Estimates from a network trained on simulations for materials that may not exist (not calculations):

Bi3RbO4Br2 (P21, #4) | ML-r2SCAN with spin–orbit coupling | CB spin-splitting coefficient α 0.915 eV Å
LiGaI4 (P21/c) | ML-r2SCAN+rVV10 | vibrational Helmholtz energy A_vib at 298 K -67 meV atom⁻¹
Sn3La2TeO11 (P-4, #81) | ML-DFT (r2SCAN) | electron polaron effective mass 1.9 m0
TaMoN (001) on CoSi2 (110), lattice match 3 | ML-r2SCAN+rVV10 | work function of TaMoN minus that of CoSi2 -2.4 eV